Predictions of a model fitted to DFT for materials that may not exist.

ML-r2SCAN+rVV10 run on monoclinic Sc₂SnTe₄ in C2/m, No. 12 finished: isotope-pure κ_ph at T = 300 K, averaged over directions (BTE, r2SCAN) = 1.31 W/m-K
ML-r2SCAN run on non-crystalline Si₀.₄₈Te₀.₃₇Ge₀.₁₅ (remark: a learned potential made the glass) finished: dielectric constant κ (static) = 15.6
ML-r2SCAN run on (101̄4) rhombohedral MgSe₂Sn surface in R3̄m, No. 166 finished: ionization potential = 4.23 eV
ML-r2SCAN run on MoNi4 on β-Ga2O3(100) finished: interface energy per unit area = 2.33 J/m2
ML-r2SCAN+rVV10 run on non-crystalline CH (atomic ratio C:H = 92:8, density 2.476 g/cm³) (remark: a learned potential made the glass) finished: Young's modulus (Y) = 355 GPa
ML-r2SCAN run on monoclinic Al₁₀Ga₃O₁₇ in C2/m, No. 12 finished: formation energy = -2.92 eV/atom
ML-r2SCAN run on amorphous Al₂O₃–W₃Ag interface (remark: a learned potential made the glass) finished: unrelaxed work of adhesion = 1.25 J/m2
ML-r2SCAN+rVV10 run on amorphous Si62Ca22Ga16 oxide (remark: a learned potential made the glass) finished: energy of formation ΔE_f = -2.92 eV/atom